Compound	Space group	Theory	Remark	Result
strontium(0001) deposited on cadmium chloride (0001)	-	ML-r²SCAN+rVV10 with HSE06 band edges	this method failed a lab check	Φ$_{Bn}$ 0.3 eV
Cu6SiTe4AsS4	P2	ML-HSE	-	estimated E$_g$ 0.0 eV